Crystal	Symmetry	Functional	Shear modulus of elasticity [GPa]
In3Mo15Se19	P21/m	ML-r2SCAN	17.9